Predictions of a model fitted to DFT

the GeTe$_{2}$F$_{12}$(011) surface in Pnnm was studied in ML-r²SCAN, where its E$_{vac}$ − E$_{VBM}$ equals 9.27 eV.

The (21-2) surface of BaLa3Y2ScHfTe12 in P-1 was studied in ML-r²SCAN, where its E$_{vac}$ − E$_{VBM}$ equals 5.12 eV.

The (010) face of barium gallium hydride (BaGaH$_{5}$) in Pmn2$_{1}$ was studied in ML-r²SCAN, where its E$_{vac}$ − E$_{VBM}$ equals 6.05 eV.

the Ti$_{2}$Si$_{6}$OsO$_{18}$(001) surface in Pmmm was studied in ML-r²SCAN, where its E$_{vac}$ − E$_{VBM}$ equals 6.47 eV.

Within ML-r²SCAN+rVV10, the (121) face of cesium potassium selenide (CsK$_{3}$Se$_{2}$) in Pmc2$_{1}$ is found to have an E$_{vac}$ − E$_{VBM}$ of 2.88 eV.

The (10$\bar{1}$) face of lanthanum gallium tungsten oxide (LaGaWO$_{6}$) in P2$_{1}$/c was studied in ML-r²SCAN, where its E$_{vac}$ − E$_{VBM}$ equals 7.03 eV.

Within ML-GGA-PBEsol, the (111) face of lanthanum magnesium titanium oxide (La$_{2}$MgTiO$_{6}$) in P2$_{1}$/c is found to have an E$_{vac}$ − E$_{VBM}$ of 6.06 eV.

The (100) face of holmium scandium gallium oxide (Ho$_{3}$Sc$_{2}$Ga$_{3}$O$_{12}$) in Ia$\bar{3}$d was studied in ML-r²SCAN (remark: 4f levels left out), where its E$_{vac}$ − E$_{VBM}$ equals 5.71 eV.

The (101) face of barium aluminum nitride (Ba$_{3}$Al$_{3}$N$_{5}$) in Pnnm was studied in ML-r²SCAN+rVV10, where its E$_{vac}$ − E$_{VBM}$ equals 1.97 eV.

The (111) face of strontium dysprosium oxide (SrDy$_{2}$O$_{4}$) in Fd$\bar{3}$m was studied in ML-r²SCAN (remark: 4f levels left out), where its E$_{vac}$ − E$_{VBM}$ equals 2.77 eV.

the C$_{30}$H$_{36}$B$_{2}$O$_{4}$(001) surface in P$\bar{1}$ was studied in ML-r²SCAN, where its E$_{vac}$ − E$_{VBM}$ equals 4.58 eV.

Within ML-r²SCAN, the (010) face of cesium calcium indium arsenide (Cs$_{4}$CaIn$_{2}$As$_{4}$) in Pccm is found to have an E$_{vac}$ − E$_{VBM}$ of 2.09 eV.

Within ML-r²SCAN, the (130) face of magnesium zinc cadmium oxide (MgZn$_{16}$Cd$_{7}$O$_{24}$) in Cmc2$_{1}$ is found to have an E$_{vac}$ − E$_{VBM}$ of 5.66 eV.

Within ML-r²SCAN+rVV10, the MgSiAsP(102) surface in I2$_{1}$2$_{1}$2$_{1}$ is found to have an E$_{vac}$ − E$_{VBM}$ of 5.46 eV.

Within ML-r²SCAN, the CoCuZnSiS$_{4}$(120) surface in P2$_{1}$/c is found to have an E$_{vac}$ − E$_{VBM}$ of 5.42 eV.

Within ML-r²SCAN, the Li$_{3}$Ni$_{2}$SbO$_{6}$(201) surface in C2/m is found to have an E$_{vac}$ − E$_{VBM}$ of 4.74 eV.